# Predictions of a model fitted to DFT for real and hypothetical materials (not calculations)

When amorphous H48C46Si6 at 1.864 g/cm³ is calculated with ML-r2SCAN (remark: a learned potential made the glass), the static k value is 5.38.
We ran ML-r2SCAN+rVV10 on tetragonal SnYSe in I4/mmm and found that its plasma frequency ω_p is 5.14 eV.
We ran ML-r2SCAN on orthorhombic Ta₃Sr₄O₄ in Amm2 and found that its bulk modulus K is 95 GPa.
When monoclinic GaBaH₅ in P2₁/c is calculated with ML-HSE06, the optical dielectric constant is 3.66.
We ran ML-r2SCAN on a dilute Cu impurity in hexagonal Al in P6₃/mmc and found that its heat of solution ΔH_sol from the pure element is -0.01 eV.
We ran ML-r2SCAN+rVV10 on Co(0001) bonded to TaB(101) (remark: this method failed a lab check) and found that its interfacial cleavage energy is 4.39 J/m2.
We ran ML-r2SCAN+rVV10 with HSE06 band edges on Pt₃Sn(111) bonded to polar orthorhombic hafnia-type ZrO₂(100) and found that its φ_Bn is 1.85 eV.
We ran ML-r2SCAN+rVV10 on I41/amd Zr9S2(001) on Fm-3m YSb(100) (remark: this method failed a lab check) and found that its work of separation (WoS) is 2.11 J/m2.